Surrogate-model predictions for possibly hypothetical materials

When As4Na4SiTi (I222) is calculated with ML-r2SCAN meta-GGA, the Young's modulus of elasticity is 32.8 GPa.

We ran ML-r2SCAN meta-GGA on AgAl2La4 (R-3m) and found that its Debye temperature TD is 187 K.

We ran ML-r2SCAN meta-GGA on GaNbW4 (F-43m) and found that its elastic stiffness constant C44 is 110.2 GPa.

When O21Pa2Pb2Tc4 (P21/m) is calculated with ML-r2SCAN+rVV10, the cohesive energy Ec is 5.71 eV per atom.